ML-r2SCAN with HSE06 band edges gives substitutional indium on the silicon site (InSi) in orthorhombic SiBAs (Imm2) (remark: further charges may be stable) an ε(0/−) − E_v of 0.15 eV.

ML-r2SCAN+rVV10 with HSE06 band edges predicts that substitutional arsenic on the selenium site (AsSe) in orthorhombic ordered MgTe0.5Se0.5 (Immm) (remark: further charges may be stable) has an ε(0/−) − E_v of 0.36 eV.

ML-DD-RSH-CAM predicts that Nb on Ga's site in GaNbO4 (C2/m) (remark: further charges may be stable) has an ε(0/−) − E_v of 5.62 eV.

ML-DD-RSH-CAM predicts that P vacancy in ZnGeP2 (I-42d) (remark: further charges may be stable) has an ε(0/−) − E_v of 0.89 eV.

ML-r2SCAN with HSE06 band edges gives substitutional indium on the tin site (InSn) in orthorhombic SnCa2O4 (Cmce) (remark: further charges may be stable) an ε(0/−) − E_v of 1.30 eV.

ML-DD-RSH-CAM gives C on N's site in Gd3ONS2 (C2/m) (remark: further charges may be stable) an ε(0/−) − E_v of 2.23 eV.

ML-HSE06 predicts that Zn on S's site in ZnBe2S3 (Cmc21) (remark: further charges may be stable) has an ε(0/−) − E_v of 3.33 eV.

ML-HSE06 predicts that substitutional nitrogen on the oxygen site (NO) in orthorhombic AlY3O6 (Cmc2_1) (remark: further charges may be stable) has an ε(0/−) − E_v of 2.20 eV.

ML-r2SCAN with HSE06 band edges predicts that interstitial H in Cu2TiSe3 (C2/m) (remark: further charges may be stable) has an ε(0/−) − E_v of 0.74 eV.

ML-HSE06 predicts that substitutional vanadium on the gadolinium site in triclinic Gd2SrSi3O10 (P-1) (remark: further charges may be stable) has an ε(0/−) − E_v of 4.12 eV.

ML-r2SCAN with HSE06 band edges predicts that substitutional chlorine on the sulfur site (ClS) in tetragonal ordered Cd0.5Zn0.5S (P-4m2) (remark: further charges may be stable) has an ε(0/−) − E_v of 2.68 eV.

ML-r2SCAN+rVV10 with HSE06 band edges gives substitutional arsenic on the selenium site (AsSe) in orthorhombic SiSe2 (Ibam) (remark: further charges may be stable) an ε(0/−) − E_v of 1.58 eV.

ML-r2SCAN with HSE06 band edges gives substitutional magnesium on the aluminum site (MgAl) in tetragonal AlCuS2 (I-42d) (remark: further charges may be stable) an ε(0/−) − E_v of 0.30 eV.

ML-r2SCAN with HSE06 band edges predicts that substitutional nickel on the copper site (NiCu) in triclinic C24H26CuO4 (P-1) (remark: further charges may be stable) has an ε(0/−) − E_v of 3.36 eV.

ML-r2SCAN with HSE06 band edges predicts that substitutional palladium on the sulfur site (PdS) in wurtz-stannite CdAg2GeS4 (remark: further charges may be stable) has an ε(0/−) − E_v of 1.28 eV.

ML-HSE06 gives Mg on Ga's site in ScGa3N4 (Cm) (remark: further charges may be stable) an ε(0/−) − E_v of 0.44 eV.

ML-HSE06 predicts that substitutional lithium on the strontium site (LiSr) in cubic SnSr3O (Pm-3m) (remark: further charges may be stable) has an ε(0/−) − E_v of 0.00 eV.

ML-r2SCAN+rVV10 with HSE06 band edges gives substitutional nickel on the tungsten site (NiW) in hexagonal WS2 (P6_3/mmc) (remark: further charges may be stable) an ε(0/−) − E_v of 0.68 eV.

ML-r2SCAN with HSE06 band edges gives interstitial N in Sc3AlN4 (Pm) (remark: further charges may be stable) an ε(0/−) − E_v of 1.33 eV.

ML-DD-RSH-CAM predicts that Au on S's site in Lu3AuSe2S9 (P1) (remark: further charges may be stable) has an ε(0/−) − E_v of 1.39 eV.

ML-DD-RSH-CAM predicts that O vacancy in Hf2ZrTiO8 (Cmcm) (remark: further charges may be stable) has an ε(0/−) − E_v of 4.92 eV.

ML-HSE06 predicts that substitutional silicon on the vanadium site (Si_V) in monoclinic VBi7Sb24Se48 (Cm) (remark: further charges may be stable) has an ε(0/−) − E_v of 0.75 eV.

ML-HSE06 predicts that substitutional magnesium on the germanium site (MgGe) in tetragonal ordered ZnGe0.5Si0.5N2 (I-4) (remark: further charges may be stable) has an ε(0/−) − E_v of 0.88 eV.

ML-HSE06 predicts that substitutional nitrogen on the tellurium site (NTe) in orthorhombic Cd2HgTe2Se (Cmc2_1) (remark: further charges may be stable) has an ε(0/−) − E_v of 0.04 eV.